Estimated by a model fitted to DFT

monoclinic ZrO₂ (P2₁/c), interstitial iron (Feᵢ) diffusion, q=+2 by ML-HSE => migration barrier 3.16 eV
3C-SiC (F-43m), interstitial barium (Baᵢ) diffusion, q=+2 by surrogate HSE => migration barrier 2.4 eV
anatase TiO₂ (I4₁/amd), interstitial iron (Feᵢ) diffusion, q=0 by ML-r²SCAN => migration barrier 0.86 eV